Pb4Sb2S9 (Cc) by ML-hybrid DFT (HSE06) => estimated band gap 1.93 eV